Calculated results with some random noise added

A Ca atom occupying a Ga site beside an As atom occupying a N site in wurtzite GaN was studied in approximate HSE06 (remark: As_N–Ca_Ga(+4) can rearrange into a lower defect; As_N–Ca_Ga(+4) may not be converged; As_N–Ca_Ga can rearrange into a lower defect; the host may rearrange around As_N–Ca_Ga(+4)), where its transition level below conduction band (+4/+3) equals 2.66 eV.